orthorhombic CrPaO4 [Pbcn, orthorhombic], (111)-oriented surface / ML-r²SCAN / ionization potential (IP): 5.33 eV
tetragonal Ca4ZrAs2N2O8 [I4/mmm, tetragonal] / ML-r²SCAN+rVV10 / m_e*: 0.52 m_0
film of Fd-3m NdMg2(111) on P-3m1 SnS2(0001) / ML-r²SCAN+rVV10 (remark: this method failed a lab check) / work per unit area to separate the interface into two free surfaces: 3.78 J/m²
Yb2Ga12Ni9Pd3Au8 [Amm2] / ML-r²SCAN / bulk modulus: 137 GPa
orthorhombic La2Zn5Ge3 [Ibam, orthorhombic], (130)-oriented surface / ML-RPBE / RPBE adsorption energy of Cl: -1.74 eV
film of P4/nmm BaHBr(001) on P-3m1 La2O3(0001) / ML-r²SCAN+rVV10 (remark: this method failed a lab check) / work per unit area to separate the interface into two free surfaces: 0.42 J/m²
rhombohedral YbCr3 [R-3m, rhombohedral], (02-21)-oriented surface / ML-r²SCAN+rVV10 / surface formation energy: 1.69 J/m²
orthorhombic CaSc2S4 [Pnma, orthorhombic] / ML-r²SCAN / low-frequency dielectric constant: 18.2
Hf0.39Lu0.28Ta0.2La0.13O1.895 glass / ML-r²SCAN+rVV10 (remark: a learned potential made the glass) / mass density: 8.72 g cm⁻³
hexagonal SrAl4O7 [P63/m, hexagonal] / ML-r²SCAN / G-modulus: 93 GPa
Si0.62Zr0.27K0.11O1.835 glass / ML-r²SCAN+rVV10 (remark: a learned potential made the glass) / Young modulus: 63 GPa
Al2Zn3Tc4Pd5Rh2 [P4/mmm] / ML-r²SCAN / G-modulus: 80 GPa
Cu2FeGaO4 [P-3m1] / ML-r²SCAN (remark: without LO-TO splitting) / top zone-centre optical mode: 735 cm^-1
Ag10Ge3S11 [P-1] / ML-r²SCAN / G-modulus: 13.0 GPa
rhombohedral MgMn2F6 [R-3, rhombohedral], (10-14)-oriented surface, from the bulk band edges / ML-HSE / ionization potential (IP): 7.77 eV
junction between SrZr0.25Sn0.75O3 and SrZrO3 (substrate: SrZr0.5Sn0.5O3(001)) / an ML model of a dielectric-dependent hybrid with spin–orbit coupling (remark: this method failed a lab check) / valence band offset of the first layer with respect to the second layer: -0.10 eV